Estimates from a network trained on simulations for possibly hypothetical materials.

Crystal & Space group & Case & Functional & Remark & Result \\
\hline
Cu$_{3}$As$_{2}$O$_{8}$ & Cmce & at 300 K & ML-DFT (r2SCAN) & - & κ$_{lat}$ without phonon-isotope scattering 6.6 W m-1 K-1 \\
VTaGd$_{2}$O$_{8}$ & I$\bar{4}$ & temperature: 300 & ML-DFT (r2SCAN) & - & mean κ$_{lat}$ at 300 K with no phonon–isotope scattering (r2SCAN phonon BTE) 3.9 W m-1 K-1 \\
Hf5Si3 on SiGe(001) & - & - & ML-r2SCAN with HSE06 band edges & this method failed a lab check & n-SBH 0.54 eV \\
CrAg$_{5}$F$_{8}$ & P1 & - & ML-DFT (r2SCAN) & - & valence-band hole effective mass 8.4 m_e \\
PdNi$_{15}$Ge$_{4}$ & P4/mmm & (001)-oriented surface & ML-BEEF-vdW, on RPBE's structures & - & E$_{ads}$(H) from BEEF-vdW -0.50 eV \\
Zn$_{2}$VTi$_{3}$ & P4/mmm & (110)-oriented surface & ML-DFT (r2SCAN) & - & E$_{vac}$ − E$_{F}$ 4.33 eV \\
LuGdRbCsO$_{4}$ & Pmma & (100)-oriented surface & ML-r2SCAN+rVV10 & - & ionization potential 1.89 eV \\
Ir & Fm$\bar{3}$m & dilute Ga impurity & ML-DFT (r2SCAN) & - & dissolution energy from the elemental solute -0.46 eV \\
ZrO$_{2}$ & Pbcn & native O interstitial, in the growth that favours it most & ML-r2SCAN with HSE06 band edges & further charges may be stable & formation energy (E$_{F}$ = E$_{g}$/2) 1.90 eV \\
CdCu$_{2}$GeS$_{4}$ & Pmn2$_{1}$ & - & ML-DFT (r2SCAN) & - & high-frequency dielectric constant ε$_{∞}$ (r2SCAN) 7.79 \\
AlScMgSe$_{4}$ & Pnma & (013)-oriented surface & ML-DFT (r2SCAN) & - & E$_{surf}$ 0.55 J m⁻² \\
GaDy$_{2}$H$_{3}$O$_{3}$ & Amm2 & - & ML-DFT (r2SCAN) & - & static ε$_{r}$ 14.2 \\
Sr$_{2}$BaTe$_{3}$ & P$\bar{3}$m1 & at 300 K & ML-r2SCAN+rVV10 & - & κ$_{lat}$ without phonon-isotope scattering 6.3 W m-1 K-1 \\
Al$_{2}$MgBa$_{2}$ & C2/m & - & ML-DFT (r2SCAN) & - & electrical resistivity at 300 K 106 μΩ cm \\
Ag$_{2}$Pd$_{3}$Mg & Cmmm & (111)-oriented surface & ML-DFT (r2SCAN) & - & E$_{vac}$ − E$_{F}$ 4.41 eV \\
LaSc2Cu2Ag2 & Pbam & - & ML-DFT (r2SCAN) & - & free-carrier plasma frequency 3.09 eV \\